Estimates for ideal, clean interfaces

* YNi2(110)/HgPo(110): surrogate r2SCAN+rVV10 work per unit area to separate the interface into two free surfaces 2.68 J/m²
* Pm-3m LaSn3(110) on C2/m Nb2Se(100): surrogate r2SCAN+rVV10 work per unit area to separate the interface into two free surfaces 1.46 J/m²
* P63/mmc Ti2GaC(0001) on P4/mmm FePt(001): surrogate r2SCAN+rVV10 work per unit area to separate the interface into two free surfaces 5.13 J/m²
* YPo(100)/SiO2(001) (I-42d): surrogate r2SCAN+rVV10 (remark: this method failed a lab check: work of separation) work per unit area to separate the interface into two free surfaces 1.67 J/m²
* CrB(111)/SrMg(100): surrogate r2SCAN+rVV10 work per unit area to separate the interface into two free surfaces 2.31 J/m²
* V3Ge(110)/V3Sb(110): surrogate r2SCAN+rVV10 work per unit area to separate the interface into two free surfaces 6.53 J/m²
* TaB2(10-11)/Ni3P(100): surrogate r2SCAN+rVV10 work per unit area to separate the interface into two free surfaces 3.28 J/m²
* SnS2(0001)/MgBe2N2(0001): surrogate r2SCAN+rVV10 work per unit area to separate the interface into two free surfaces 0.38 J/m²